ML estimates for real and hypothetical materials:

AgAlSnS4 (space group Imma) was studied in ML-HSE, where its ε_inf equals 6.58.
Within ML-r²SCAN, orthorhombic Zn4La3Si4 (space group Immm) is found to have an unscreened plasma frequency of 3.04 eV.
Within ML-r²SCAN+rVV10, R-3m GeSb2Te4(0001) on F-43m ZnTe(110) (remark: this method failed a lab check) is found to have a work of separation of 0.23 J/m2.
Cs2KTl3P6S18 (space group Cmc21) (at 300 K) was studied in ML-r²SCAN, where its isotopically pure κph equals 0.280 W m⁻¹ K⁻¹.